Source of all values: a machine-learned model estimating the named method's output, not calculations or measurements. Some random noise has been added.

Checked the surrogate r2SCAN segregation energy (negative when the best interface site is more stable than a site inside the semiconductor) for an interface between RhSi and Ge(110) containing a single Nb interstitial (remark: an idealized interface) and got about -3.6 eV.
We report the surrogate r2SCAN interfacial dopant segregation energy for Sn occupying one Si site placed at the LaCu2 (relaxed from COD 1524225)-on-Si(111) interface (remark: an idealized interface) as -0.5 eV.
Note that the surrogate r2SCAN interfacial dopant segregation energy for In at a site normally held by Ge at the Ge(110) face beneath a layer of CaSi (CrB type) (remark: an idealized interface) is about 0.0 eV.
Here the interfacial segregation energy (energy at the preferred interface site, taking the semiconductor interior as zero) for an interface between Hf and Ge(110) containing Bi at a site normally held by Ge (remark: an idealized interface) is given by surrogate r2SCAN as -1.2 eV.
Based on surrogate r2SCAN, the segregation energy (final minus initial energy as the dopant leaves the semiconductor interior for the best interface site) for one Mn atom in an interstitial position at the interface of Si(001) with an overlayer of amorphous Ga0.7La0.3O1.5 (remark: an idealized interface; a learned potential made the glass) is estimated at 0.2 eV.
Within surrogate r2SCAN, the bulk-to-interface transfer energy (dopant energy at the best interface site minus that in the semiconductor) for interstitial Hf at the plane of contact between amorphous Hf0.6Mg0.4O1.6 and Si(001) (remark: an idealized interface; a learned potential made the glass) comes to -2.30 eV.
For reference, the surrogate r2SCAN energy of segregation (dopant at the optimal interface site minus dopant in the semiconductor) for substitutional Zn on the Ge site located at the Ge(110)/Ru2Si (Co2Si type) boundary (remark: an idealized interface) is -1.1 eV.
The segregation energy (dopant energy at the best interface site minus that inside the semiconductor) obtained with surrogate r2SCAN for the Ti/Ge(110) interface with interstitial Na (remark: an idealized interface) is -1.0 eV.
Using surrogate r2SCAN, we find that the segregation energy for one Co atom in an interstitial position at the interface between TaGe2 and Ge(111) (remark: an idealized interface) is -2.5 eV.
In the case of an extra N atom between lattice sites in the interfacial region of CuAl2/Ge(110) (remark: an idealized interface), the interfacial dopant segregation energy from surrogate r2SCAN is -4.13 eV.
We consider an extra Mn atom between lattice sites at the interface that Si(001) forms with PtIn2 (remark: an idealized interface), for which the surrogate r2SCAN bulk-to-interface transfer energy (dopant energy at the best interface site minus that in the semiconductor) is -2.2 eV.
Surrogate r2SCAN interface segregation energy (lowest-energy interface site minus semiconductor bulk site) for Mg at a site normally held by Si at the RhSi/Si(110) interface (remark: an idealized interface): about -2.8 eV.
In the case of As substituting for Ge located at the Ge(111)/TaGe2 (CrSi2 type) boundary (remark: an idealized interface), the interfacial segregation energy (energy at the preferred interface site, taking the semiconductor interior as zero) from surrogate r2SCAN is -1.29 eV.
Evaluating the bulk-to-interface segregation energy for a substitutional P atom sitting between the V3Si film and the SiGe(110) surface (remark: an idealized interface) with surrogate r2SCAN gives about -1.86 eV.
Checked the surrogate r2SCAN segregation energy (final minus initial energy as the dopant leaves the semiconductor interior for the best interface site) for the Be-on-Si substitution placed at the ScGe-on-Si(110) interface (remark: an idealized interface) and got -1.97 eV.
